Na(110) on top of Li₂O(110) | ML-r2SCAN+rVV10 (remark: this method failed a lab check) | W_adh (upper limit 2 × metal surface energy) 0.453 J/m2
RuAl(110) on top of TaN-terminated Ta₂N(101̄1) | ML-r2SCAN+rVV10 (remark: this method failed a lab check) | W_adh (upper limit 2 × metal surface energy) 3.33 J/m2
K(110) on top of NaTaO₃(001) | ML-r2SCAN+rVV10 (remark: this method failed a lab check) | W_adh (upper limit 2 × metal surface energy) 0.270 J/m2
Mo(110) on top of TiC(001) | ML-r2SCAN+rVV10 (remark: this method failed a lab check) | W_adh (upper limit 2 × metal surface energy) 3.95 J/m2
TiN(001) on top of Y₂SiO₅(1̄11) | ML-r2SCAN+rVV10 (remark: this method failed a lab check) | W_adh (upper limit 2 × metal surface energy) 1.16 J/m2
Ir(111) on top of NiGe(011) | ML-r2SCAN+rVV10 (remark: this method failed a lab check) | W_adh (upper limit 2 × metal surface energy) 3.12 J/m2
K(110) on Y-ended YB2(0001) (aluminium diboride structure) | ML-r2SCAN+rVV10 (remark: this method failed a lab check) | W_adh (upper limit 2 × metal surface energy) 0.261 J/m2
Zn(0001) on top of Pd₂Si(112̄1) | ML-r2SCAN+rVV10 (remark: this method failed a lab check) | W_adh (upper limit 2 × metal surface energy) 1.13 J/m2
Mg(0001) on top of β-gallia-type Ga₂O₃(100) | ML-r2SCAN+rVV10 (remark: this method failed a lab check) | W_adh (upper limit 2 × metal surface energy) 0.86 J/m2
Ir(001) on top of Ta-terminated Ta₂N(101̄1) | ML-r2SCAN+rVV10 (remark: this method failed a lab check) | W_adh (upper limit 2 × metal surface energy) 6.1 J/m2
Cr(110) on top of MgSiN₂(100) | ML-r2SCAN+rVV10 (remark: this method failed a lab check) | W_adh (upper limit 2 × metal surface energy) 2.64 J/m2
Nb(110) on B-ended AlB2(10−14) (aluminium diboride structure) | ML-r2SCAN+rVV10 (remark: this method failed a lab check) | W_adh (upper limit 2 × metal surface energy) 4.21 J/m2
Cd(0001) on top of YAlO₃(001) | ML-r2SCAN+rVV10 (remark: this method failed a lab check) | W_adh (upper limit 2 × metal surface energy) 0.67 J/m2
Al(111) on top of Li₂O(111) | ML-r2SCAN+rVV10 (remark: this method failed a lab check) | W_adh (upper limit 2 × metal surface energy) 0.443 J/m2
Ca(111) on top of YB₆(111) | ML-r2SCAN+rVV10 (remark: this method failed a lab check) | W_adh (upper limit 2 × metal surface energy) 1.13 J/m2
Ca(111) on Sr-ended SrVO3(001) (cubic perovskite structure) | ML-r2SCAN+rVV10 (remark: this method failed a lab check) | W_adh (upper limit 2 × metal surface energy) 1.03 J/m2
Ni(111) on top of B-terminated ScB₂(0001) | ML-r2SCAN+rVV10 (remark: this method failed a lab check) | W_adh (upper limit 2 × metal surface energy) 5.1 J/m2
Li(110) on top of LiNbO₃(112̄0) | ML-r2SCAN+rVV10 (remark: this method failed a lab check) | W_adh (upper limit 2 × metal surface energy) 1.15 J/m2
Sc(0001) on top of C49-type TiSi₂(001) | ML-r2SCAN+rVV10 (remark: this method failed a lab check) | W_adh (upper limit 2 × metal surface energy) 3.00 J/m2
Ta(110) on top of Pd₂Si(0001) | ML-r2SCAN+rVV10 (remark: this method failed a lab check) | W_adh (upper limit 2 × metal surface energy) 3.83 J/m2
Al3Sc(111) on MgAl2O4(001) (spinel structure) | ML-r2SCAN+rVV10 (remark: this method failed a lab check) | W_adh (upper limit 2 × metal surface energy) 0.67 J/m2
Ir(001) on top of VC(110) | ML-r2SCAN+rVV10 (remark: this method failed a lab check) | W_adh (upper limit 2 × metal surface energy) 5.5 J/m2
Ir(111) on top of Mo-terminated SrMoO₃(001) | ML-r2SCAN+rVV10 (remark: this method failed a lab check) | W_adh (upper limit 2 × metal surface energy) 2.73 J/m2
Pt(111) on top of Pd₂Si(101̄1) | ML-r2SCAN+rVV10 (remark: this method failed a lab check) | W_adh (upper limit 2 × metal surface energy) 3.33 J/m2
Ni(001) on top of LiTaO₃(101̄0) | ML-r2SCAN+rVV10 (remark: this method failed a lab check) | W_adh (upper limit 2 × metal surface energy) 1.50 J/m2
Sr(111) on TaSi2(0001) (C40 structure) | ML-r2SCAN+rVV10 (remark: this method failed a lab check) | W_adh (upper limit 2 × metal surface energy) 0.86 J/m2
Fe(110) on top of Si-terminated Mo₅Si₃(110) | ML-r2SCAN+rVV10 (remark: this method failed a lab check) | W_adh (upper limit 2 × metal surface energy) 3.86 J/m2
Ce(111) on top of LiF(110) | ML-r2SCAN+rVV10 (remark: this method failed a lab check) | W_adh (upper limit 2 × metal surface energy) 0.68 J/m2
NiAl(110) on top of MoN(101̄1) | ML-r2SCAN+rVV10 (remark: this method failed a lab check) | W_adh (upper limit 2 × metal surface energy) 3.05 J/m2
TiAl(101) on top of OsB₂(210) | ML-r2SCAN+rVV10 (remark: this method failed a lab check) | W_adh (upper limit 2 × metal surface energy) 3.95 J/m2
V(110) on top of LiF(110) | ML-r2SCAN+rVV10 (remark: this method failed a lab check) | W_adh (upper limit 2 × metal surface energy) 0.79 J/m2
Co(0001) on top of WO₂(111) | ML-r2SCAN+rVV10 (remark: this method failed a lab check) | W_adh (upper limit 2 × metal surface energy) 2.19 J/m2